Surrogate-model predictions

According to estimated HSE06, the fluorine–platinum complex (F$_{C}$–Pt$_{Si}$) in 4H-carborundum (remark: shallow levels aren't counted) has a (+1/+2) thermodynamic transition level above the valence band edge of 0.5 eV.
According to ML-HSE06, interstitial Cu next to interstitial F in monoclinic HfO2 (P21/c) (remark: shallow levels aren't counted) has a (0/+1) thermodynamic transition level above the valence band edge of 2.62 eV.